Machine-learning estimates, not calculations

Formula; Space group; Case; Method; Result
rhombohedral LaAlO₃; R-3c; P at the O position adjacent to Y at the Al position; ML-HSE06 hybrid DFT; binding energy (positive if they attract) (P_O(0) + Y_Al(0) → P_O–Y_Al(0)) 0.21 eV
3C-SiC; F-43m; Au on C's site next to B on C's site; estimated HSE06 hybrid DFT; binding energy (positive if they attract) (Au_C(+1) + B_C(0) → Au_C–B_C(+1)) 1.14 eV
hexagonal La2O3; P-3m1; Nb on La's site next to Sr on La's site; ML-estimated HSE06 hybrid DFT; binding energy (positive if they attract) (Fermi level at mid-gap) 0.45 eV
AlN; -; C at the Al position adjacent to Sc at the Al position; surrogate HSE06 hybrid DFT; binding energy (positive if they attract) (Fermi level at the valence band's top) 0.47 eV
h-BN; P6₃/mmc; Zn at the B position adjacent to the B vacancy; estimated HSE06 hybrid DFT; binding energy (positive if they attract) (Zn_B(-1) + v_B(-1) → Zn_B–v_B(-2)) 0.55 eV
HfZrO4; Pc; As on Hf's site next to Ga on Hf's site, an ordered alloy; ML-HSE06 hybrid DFT; binding energy (positive if they attract) (As_Hf(-3) + Ga_Hf(-1) → As_Hf–Ga_Hf(-4)) 0 eV
Si; -; substitutional Mg atom adjacent to an interstitial Na atom; ML-predicted HSE06 hybrid DFT; binding energy (positive if they attract) (Mg_Si(-1) + Na_i(+1) → Mg_Si–Na_i(0)) 0.79 eV
Ge; -; substitutional As atom adjacent to a substitutional Te atom; surrogate HSE06 hybrid DFT; binding energy (positive if they attract) (As_Ge(+1) + Te_Ge(+2) + 2 e⁻ → As_Ge–Te_Ge(+1)) 0.29 eV